The numbers that follow are not calculations or measurements: all are machine-learned estimates of what the specified method would give. Some random noise has been added.

The short answer is that the ML-estimated HSE association energy (neutral pair from neutral constituents, energy cost of separating the pair) for a defect pair of Br substituting for F and Mo in an interstitial position in cubic CaF$_{2}$ is -0.2 eV.
With ML-estimated r²SCAN, the dopant segregation energy (best interface site relative to the semiconductor interior, negative if the interface is preferred) for the P_Si substitutional defect placed at the Ti (hcp)-on-Si(001) interface (remark: an idealized interface) is -1.5 eV.
The value we adopt for the ML-estimated r²SCAN relaxed separation work (lower of the values for leaving the impurity on the film or on the substrate) of an interface holding 1.3e15 Cl atoms per square centimetre between Al(111) and Al-terminated AlB2(0001) (remark: not checked against measurements) is about 0.1 J m⁻².
In the case of the Sc–F complex (Sc(i)–F(i)) in BN (#216), the pair binding energy (positive = bound) for neutral defects from ML-estimated HSE is 5.75 eV.
Property: impurity-modified work of separation; system: a film of Pt(001) on O-terminated PdCoO2(0001) with B at 7.3 atoms per nm² at the interface (remark: not checked against measurements); ML-estimated r²SCAN value: 2.5 J m⁻².
The ML-estimated HSE incremental binding energy (separate cluster and interstitial minus the combined complex, all neutral) for an interstitial Pd atom bound to a vacant site bordered by one Mg in substitutional positions in Si-I is 3.0 eV.
Note on Cu(111) on corundum-type Al2O3(0001) with a sheet density of 8.9e14 Cl atoms per cm² trapped beneath the film (remark: not checked against measurements): relaxed film-substrate work of separation with ML-estimated r²SCAN is 0.3 J m⁻².
If ML-estimated HSE is used for the vacancy-dopant cluster In3GaV in diamond cubic silicon (Fd-3m, no. 227), the resulting full dissociation energy (cost of separating the cluster into a vacancy and individual dopants, all neutral) is 6.9 eV.
